ML-r²SCAN+rVV10 predicts that Ta0.86H0.14 glass (mass density 1.868 g cm⁻³) (remark: a learned potential made the glass) has a ΔEf of 0.16 eV per atom. ML-r2SCAN meta-GGA predicts that the (211) surface of Zr2ZnRh (Fm-3m) has a surface energy σ of 1.58 J/m2. ML-r2SCAN meta-GGA gives the neutral oxygen vacancy (V_{O}) in tetragonal Sr8ScHf3Ta4O24 (P4/mmm, No. 123) (O-rich conditions) an energy of formation of 6.67 eV. ML-r2SCAN meta-GGA gives an amorphous SiO2–HfO2 dielectric stack incorporating a layer of Bi–Ba–O with cation fractions of 75% Bi and 25% Ba (remark: a learned potential made the glass; this method failed a lab check; the HfO2 is largely crystalline) a gate threshold voltage shift of -0.994 V. ML-r2SCAN meta-GGA predicts that a (100)-oriented surface of tetragonal Mn2PdBi2Ge3S12 (I4/mcm, No. 140) has a valence band maximum below the vacuum level of 5.65 eV. ML-r2SCAN meta-GGA gives an amorphous SiO2–HfO2 dielectric stack incorporating a layer of Sr–Y–O with cation fractions of 50% Sr and 50% Y (remark: a learned potential made the glass; this method failed a lab check; the HfO2 is largely crystalline) a gate threshold voltage shift of -0.839 V. ML-HSE06 hybrid DFT predicts that Mg8Se7S (P-42m) has an estimated band gap Eg of 3.70 eV. ML-r²SCAN+U predicts that tetragonal BiCoWO6 (P42nm, No. 102) (temp. 300 K) has an isotopically pure lattice thermal conductivity of 3.3 W m-1 K-1. ML-HSE06 with spin–orbit coupling gives InAs0.1875P0.8125/In0.8125Ga0.1875As on In0.125Al0.875Sb(001) (remark: this method failed a lab check) a CBM of In0.8125Ga0.1875As relative to InAs0.1875P0.8125 of -0.37 eV. ML-r²SCAN+D4 gives CeHfTiO6 (P1) a shear modulus of elasticity of 71 GPa. ML-r2SCAN meta-GGA predicts that orthorhombic Ag2AlS3 (Imm2, No. 44) has a formation enthalpy of -0.56 eV per atom. an ML model of the study of a defect (r²SCAN+rVV10, against HSE06's band edges) gives zinc-site vanadium in tetragonal MgZnTe2 (P-4m2, No. 115) (remark: further charges may be stable) a defect formation energy E_f (EF at midgap, most favorable chemical potentials) of 1.10 eV. ML-r²SCAN, quasi-harmonic to first order predicts that trigonal Ca3Zn12S5O10 (P3m1, No. 156) has a r²SCAN orientation-averaged coefficient of linear thermal expansion at room temperature of 6.1 ppm/°C. ML-r²SCAN+D4 predicts that the (0001) surface of Bi2SSe2 (R-3m) has a surface energy σ of 0.09 J/m2. ML-r2SCAN meta-GGA predicts that the (101) surface of Ba2SnSiP4 (I-4) has a surface energy σ of 0.59 J/m2. ML-HSE06 hybrid DFT predicts that Hg on Na's site in Na2HgGeS4 (I-42m) (remark: further charges may be stable) has a charge-state transition level (0/+) referenced to the VBM of 2.24 eV. ML-r2SCAN meta-GGA predicts that ZrZn6Ag4Au (P-6m2) has an estimated band gap Eg of 0.00 eV. ML-r²SCAN+rVV10 gives a KNdS2(0001)/MgTiO3(0001) junction (remark: this method failed a lab check) an interface separation energy of 0.78 J/m2. ML-HSE06 hybrid DFT gives the (100) surface of SiF3 (Fm-3m) (from the bulk band edges) a valence band maximum below the vacuum level of 9.29 eV. ML-HSE06 with spin–orbit coupling predicts that the Ge0.125Si0.875/Ge0.15625Si0.84375 interface on Si(001) (remark: this method failed a lab check) has a VBM of Si0.875Ge0.125 relative to Si0.84375Ge0.15625 of -0.03 eV. ML-r²SCAN with hybrid band edges predicts that the interface between Nd0.6Be0.4O1.3 and GaN (remark: a learned potential made the glass; this method failed a lab check; 4f levels left out) has a conduction band offset (CBO, Nd0.6Be0.4O1.3 relative to GaN) of 1.70 eV. ML-r²SCAN+rVV10 with HSE06 band edges predicts that SrSnO3(010) deposited on SnNb2O6(100) has a VBM of SrSnO3 relative to SnNb2O6 of -1.59 eV. an ML model of a dielectric-dependent hybrid with spin–orbit coupling predicts that the KTaO3/CaTiO3 interface on SrTiO3(001) (remark: this method failed a lab check) has a VBM of KTaO3 relative to CaTiO3 of -0.27 eV. ML-r²SCAN with hybrid band edges predicts that the interface between In0.7Tb0.3O1.5 and ML MoS2 (remark: a learned potential made the glass; this method failed a lab check; 4f levels left out) has a conduction band offset (CBO, In0.7Tb0.3O1.5 relative to MoS2) of 0.34 eV.